All values below are estimates from a machine-learned model of what the named method would give, not calculations or measurements. Some random noise has been added.

The entry for an extra Ni atom between lattice sites at the Ca5Ge3/Si(001) interface (remark: an idealized interface) records the estimated r2SCAN minimum segregation energy (interface minus semiconductor interior, at the most favourable site) as about -0.61 eV.
With the estimated r2SCAN functional, the interface segregation energy for Te substituting for Ge at the boundary between Ge(110) and a film of Lu3Si5 (AlB2 type with ordered vacancies) (remark: an idealized interface) works out to -2.81 eV.
The value we adopt for the estimated r2SCAN interfacial work of separation of W(110) bonded to rock salt-type NbC(110) with 8.2 Mn atoms per square nanometre in between (remark: not checked against measurements) is 5.2 J/m².
Going by estimated r2SCAN+rVV10, the relaxed work of adhesion for Tl(0001) on MgB2(10-11) (aluminium diboride structure) with 3.7 H atoms per square nanometre between them (remark: this method has passed no lab check, and failed one on pairs that react) should be about 0.84 J/m2.
Within estimated HSE06, the binding energy (cost of moving the two defects far apart, all species neutral) for vanadium at a site normally held by C as a nearest neighbour of a single Ag interstitial in diamond comes to about 5.7 eV.
This section concerns Be on a host lattice site at the Gd/Si(001) interface (remark: an idealized interface), whose solute segregation energy (energy with the dopant at its preferred interface site less that with it in the semiconductor) in estimated r2SCAN is -2.71 eV.
Note on substitutional Pt on the Ge site and an extra Pd atom between lattice sites in adjacent positions in the SiGe lattice: pair stabilization energy (energy saved by combining two neutral defects into a neutral complex) with estimated HSE06 is 1.46 eV.
The estimated HSE06 functional places the binding energy (separated minus paired, all defects neutral) for substitutional C on the Hf site in the first coordination shell of Ta at an interstitial site in polar orthorhombic HfO2 at 5.0 eV.
Turning to the Na interstitial with Nb occupying one Ge site as its nearest neighbour in germanium, the estimated HSE06 neutral binding energy (referenced to the two isolated neutral defects, positive if pairing is favoured) amounts to about 0.5 eV.
The short answer is that the estimated r2SCAN relaxed work of separation (cost per unit area of detaching the film, with the impurity on the more favourable face) for the In(101)/TiSi-ended Mn5Si3-type Ti5Si3(10-11) interface with 2.5e14 Zr atoms per square centimetre (remark: not checked against measurements) is about 2.1 J/m2.
Here the solute segregation energy (energy with the dopant at its preferred interface site less that with it in the semiconductor) for a single Al atom replacing Si at the interface of V3Si (A15) on SiGe(001) (remark: an idealized interface) is given by estimated r2SCAN as about -0.74 eV.
